ML-r2SCAN+rVV10 gives CaSrCdS3 [Pnma] (at 300 K) an ω at 90% κph accumulation of 134 cm^-1.
ML-r²SCAN gives YNaGe [Pnma, No. 62] (at a temperature of 300 K) an ω at 90% κph accumulation of 122 cm^-1.
ML-r²SCAN gives Li8NiSn4O14 [I212121, No. 24] (at a temperature of 300 K) an ω at 90% κph accumulation of 160 cm^-1.
ML-r2SCAN+rVV10 predicts that PH4C10Br6N3Cl4 [Cmcm, No. 63] (at a temperature of 300 K) has an ω at 90% κph accumulation of 127 cm^-1.
ML-r2SCAN+rVV10 gives NbOF3 [Aem2, No. 39] (at a temperature of 300 K) an ω at 90% κph accumulation of 507 cm^-1.
ML-r²SCAN predicts that ZnPd(SeO3)2 [C2/c, No. 15] (at a temperature of 300 K) has an ω at 90% κph accumulation of 176 cm^-1.
ML-r²SCAN predicts that SrThCl6 [P-1, No. 2] (at a temperature of 300 K) has an ω at 90% κph accumulation of 123 cm^-1.
ML-r2SCAN+rVV10 gives Y2MgSe4 [C2/m] (at 300 K) an ω at 90% κph accumulation of 125 cm^-1.
ML-r²SCAN predicts that Cs2KGaAs2 [Ibam, No. 72] (at a temperature of 300 K) has an ω at 90% κph accumulation of 111 cm^-1.
ML-r2SCAN+U predicts that Rb3CoO4 [Pnna] (at 300 K) has an ω at 90% κph accumulation of 151 cm^-1.
ML-r2SCAN+rVV10 predicts that K4In3GaTe8 [P-1, No. 2] (at a temperature of 300 K) has an ω at 90% κph accumulation of 63.8 cm^-1.
ML-r2SCAN+rVV10 predicts that In4SnSe7 [Pc, No. 7] (at a temperature of 300 K) has an ω at 90% κph accumulation of 72.4 cm^-1.